Throughout this document, values are a machine-learned model's estimates of what the named functional would produce, not calculations or measurements. Some random noise has been added.

With ML-estimated HSE06 hybrid DFT, the binding energy (positive if they attract) (between neutral defects) for Al_Si-H_Ge in zinc-blende Si₀.₅Ge₀.₅ (F4̄3m, ordered alloy structure) is about 1.04 eV.
Checked the ML-estimated HSE06 hybrid DFT binding energy E_b (neutral defects, energy cost of separating the pair) for the Cd-Ba pair (Cd_Ge–Ba_Si) in zinc-blende Si0.5Ge0.5 (F-43m, No. 216, ordered alloy phase) and got about 2.00 eV.
At the ML-estimated HSE06 hybrid DFT level, the E_bind for neutral pair from neutral constituents (energy cost of separating the pair) for the Ru_Ge–Zr_i complex in zinc-blende Si0.5Ge0.5 (long-range-ordered alloy) is 2.0 eV.
Using ML-estimated HSE06 hybrid DFT, we find that the binding energy of the complex (neutral pair from neutral constituents, energy cost of separating the pair) for Ta at a substitutional site neighboring the Au interstitial in Si is about 3.6 eV.
System: O at an interstitial site held at the N2V complex in diamond-cubic germanium; functional: ML-estimated HSE06 hybrid DFT; interstitial detachment energy (cost of moving the added interstitial far from the cluster, all species neutral): 1.9 eV.
For reference, the ML-estimated HSE06 hybrid DFT binding energy (positive if they attract) (between neutral defects) for Nb on Ge's site next to interstitial N in zinc-blende SiGe (F-43m, an ordered alloy) is 3.0 eV.
This section concerns the Cl_Si–W_i center in diamond cubic Si (Fd-3m), whose E_bind for neutral pair from neutral constituents (positive means attraction) in ML-estimated HSE06 hybrid DFT is 2.2 eV.
We consider the indium-nickel pair (In_Si–Ni_Ge) in zinc-blende Si₀.₅Ge₀.₅ (F4̄3m, an ordered alloy), for which the ML-estimated HSE06 hybrid DFT pair binding energy (energy released on pairing) for neutral pair from neutral constituents is about 0.4 eV.
The pair binding energy for neutral pair from neutral constituents (> 0 is attractive) obtained with ML-estimated HSE06 hybrid DFT for a W-on-Si substitution paired with an interstitial Mn atom in zinc-blende Si0.5Ge0.5 (ordered alloy phase) is 2.0 eV.
